# Approximate values from a learned model for materials that may not exist

With ML-r2SCAN+rVV10, we obtain for amorphous zirconium-silicon-hydrogen (43 at.% Zr, 8 at.% Si and 49 at.% H, 1.864 g/cc) (remark: a learned potential made the glass) a formation energy of -0.51 eV/atom.
With ML-DFT-HSE06, we obtain for B3NbO4·6H2O (R3, No. 146) an electronic permittivity of 2.51.
Calculations on BiO4S (Cmmm, No. 65) with ML-DFT-r2SCAN (remark: without LO-TO splitting) yield a top optical phonon of 981 cm⁻¹.
With ML-r2SCAN+rVV10 with HSE06 band edges, we obtain for F-43m CdS(111)A on I-42d CuAlTe2(001) a valence offset (film less substrate) of -1.49 eV.